# Properties predicted by machine learning for possibly hypothetical materials (not simulated directly)

We ran ML-r²SCAN on the Ni$_{3}$B/Ge(111) metal-semiconductor junction and found that its interfacial energy is 0.6 J m-2.
We ran ML-r²SCAN on crystalline NbC on amorphous SiO2 (remark: a learned potential made the glass) and found that its unrelaxed work of separation is 0.9 J m-2.
We ran ML-HSE06 + SOC on the In$_{x}$Ga$_{1-x}$As (x = 0.9375)/In$_{0.3125}$Ga$_{0.6875}$As$_{0.25}$Sb$_{0.75}$ heterojunction, strained to InAs (001) (remark: this method failed a lab check) and found that its conduction band lineup (second layer measured from the first layer) is 0.6 eV.
We ran ML-r2SCAN+rVV10 with HSE06 band edges on P21/c Bi2O3(010) on I41/amd YPO4(100) and found that its valence band lineup (film measured from the substrate) is 1.9 eV.
We ran ML-r2SCAN+rVV10 on Fe$_{3}$Al$_{2}$Si$_{4}$(010) grown on Cu(100) (remark: this method failed a lab check) and found that its work of separation W$_{sep}$ is 3.3 J m-2.
We ran ML-r²SCAN on Na2Te (Fm-3m) and found that its ε$_{inf}$ is 3.9.
When monoclinic HfZnCoBiO$_{6}$ (P2$_{1}$/c) is calculated with ML-r2SCAN+rVV10, the hole effective mass m$_{h}$* is 4 m0.
When rhombohedral Ca$_{4}$MgTe$_{5}$(0001) surface (R$\bar{3}$m) (from the bulk band edges) is calculated with ML-HSE, the ionisation energy is 5.0 eV.
When tetragonal Al$_{2}$SiS (I4/m) is calculated with ML-r²SCAN, the directionally averaged lattice thermal conductivity κ$_{l}$ at 300 K for a monoisotopic composition (Peierls–Boltzmann equation, r2SCAN) is 15 W m⁻¹ K⁻¹.
When the CdSe/Hg$_{x}$Zn$_{1-x}$Te (x = 0.0625) heterojunction, strained to ZnSe$_{0.125}$Te$_{0.875}$ (001) is calculated with ML-HSE06 + SOC (remark: this method failed a lab check), the conduction band lineup (second layer measured from the first layer) is 1.3 eV.
When hexagonal MoS$_{2}$(0001) grown on Ti$_{3}$Al(10$\bar{1}$0) is calculated with ML-r2SCAN+rVV10 (remark: this method failed a lab check), the work of separation W$_{sep}$ is 2.0 J m-2.
We ran ML-r2SCAN+rVV10 with HSE06 band edges on VTc(100)/SrGa$_{4}$O$_{7}$(110) (remark: this method failed a lab check) and found that its barrier height Φ$_{Bn}$ is 0.3 eV.